Machine-learning estimates, not calculations

surrogate HSE06 gives the Be(Hf)–Sn(Hf) center in monoclinic HfO2 in P21/c, monoclinic (remark: shallow levels aren't counted) a double donor level (2+/+) above E_v of 0.24 eV.